Properties predicted by machine learning for possibly hypothetical materials (not first-principles results):

| compound | space group | system | method | remark | result |
|---|---|---|---|---|---|
| Na5AuAs2 | P6_3/mmc, #194 | - | ML-r²SCAN + SOC | - | conduction spin splitting 0.0 meV |
| IrPd2P3 | P4/mmm | - | ML-r2SCAN | - | Young's modulus 142 GPa |
| Rb2Li14Pb3O14 | Immm, #71 | - | ML-r2SCAN | - | hole mass (along c) 4.7 m_e |
| CaScTaCuAs4 | R-3m, #166 | - | ML-r2SCAN | - | volume 20.6 Å³ per atom |
| V4Ni3Ru | Pmmm, #47 | - | ML-r2SCAN | - | highest plasma frequency 4.75 eV |
| BaNiGa4O8 | R3m | - | ML-r²SCAN+U | - | distance to the next valence band of its spin 0.041 eV |
| P3121 GaPO4(0001) on Pnma BaBr2(100) | - | - | ML-r²SCAN+rVV10 | - | interface dipole 0.81 eV |
| InIrO4 | I4_1md, #109 | - | ML-r2SCAN | - | width of hyperbolic range 0.000 eV |
| Zr3Co4 | I4/mmm, #139 | - | ML-r2SCAN | - | unscreened plasma energy of free electrons 3.18 eV |
| YNi2Ge | R-3m | - | ML-r2SCAN | - | interband ε2 (0.5 eV) 34.8 |
| LaRhCu4 | Cmmm, #65 | - | ML-r2SCAN | - | bulk over shear modulus 2.46 |
| Ac24Zn8In3Ga | Cm | - | ML-r2SCAN | - | resistivity times mean free path along best axis 34.7 ×10⁻¹⁶ Ω m² |
| SrYb3Pt8 | Pmmm, #47 | - | ML-r2SCAN | - | width of hyperbolic range 0.000 eV |
| MgCd4O5 | I-4, #82 | Tb_Cd, growth conditions most conducive to defect formation | ML-r²SCAN+rVV10 with HSE06 band edges | further charges may be stable | formation energy with Fermi level at valence band top (charge 0) 0.03 eV |
| Ti5NiCr4 | P4/mmm, #123 | - | ML-r2SCAN | - | least unscreened plasma energy over polarisations 2.80 eV |
| YNiGe3 | Cmmm, #65 | - | ML-r2SCAN | - | interband ε2 (1.25 eV) 23.4 |
| ZnCo2AsO6 | R3 | - | ML-r²SCAN+U | - | distance to the next valence band of its spin 0.030 eV |
| SrLaCu2Sn4Pd2 | C2, #5 | - | ML-r2SCAN | - | reflectance (650 nm) 54.6 % |
| Mn4AlFe3Rh5W | Cm | - | ML-r2SCAN | - | lowest plasma frequency 1.85 eV |
| Ca2CoSi3(10-10) slab | P6/mmm, #191 | - | ML-r2SCAN | - | tensile surface stress averaged over directions 0.17 N/m |
| MgNi3Al9 | C2/m | - | ML-r2SCAN | - | lowest plasma frequency 3.86 eV |
| LaSc4Ti15 | P4/mmm, #123 | - | ML-r2SCAN | - | rms Fermi velocity 1.80 ×10⁵ m/s |
| Mg2Ag4GaAl | P4/mmm, #123 | - | ML-r2SCAN | - | transverse sound speed 2.06 km/s |
| Nb2N3 | P4mm, #99 | - | ML-r2SCAN | - | permittivity at 633 nm (ε2) 8.1 |